Properties predicted by machine learning for known or invented materials (not calculations)

Crystal	Space group	Functional	mh* [mₑ]
YInTeO6	P42/nnm, #134	ML-r2SCAN	2.59
Cs2SnBr5Cl	Iba2	ML-r2SCAN+rVV10	1.60
Li6TeS2	P31m, #157	ML-r2SCAN+rVV10	0.98
K2SI2Br2F2	P3m1	ML-r2SCAN+rVV10	1.27
CaBa2F6	P21/c, #14	ML-r2SCAN	16.8
Sr6GaC2N7	P21212, #18	ML-r2SCAN	4.9
C13H11ClN2O	P-1, #2	ML-r2SCAN+rVV10	8.5
TiTlCsSe3	C2/m, #12	ML-r2SCAN+rVV10	1.77
MnNiF4	I41md, #109	ML-r2SCAN+U	7.0
CoSi3P3	R-3	ML-r2SCAN	0.45
Cs2U3MoO12	R-3m	ML-r2SCAN+U	4.8
ThCs2S3	C2/m, #12	ML-r2SCAN+rVV10	2.71
Pb2FeBr6	R-3	ML-r2SCAN+U+rVV10	6.7
NiCr3S8O28	Pnma, #62	ML-r2SCAN+U	22.9
Na2BiTaO6	P31m	ML-r2SCAN+rVV10	4.1
RhTlBr6	P21/m, #11	ML-r2SCAN+rVV10	2.88
SrAsF6	C2/m, #12	ML-r2SCAN	9.1
Ce2HfSe5	Pnma	ML-r2SCAN	10.8
LiCaMo2O7H	Ama2, #40	ML-r2SCAN	4.7
bismuth(III) telluride	C2/m, #12	ML-r2SCAN	0.39
ordered Cs0.5K1.5GdAgI6	P21, #4	ML-r2SCAN+rVV10	1.77
BaGeS3	P21/c	ML-r2SCAN	1.78
Cs4NiSn3AsPt	P21/c, #14	ML-r2SCAN	1.96
ScPb2CsBr8	P-1, #2	ML-r2SCAN+rVV10	2.33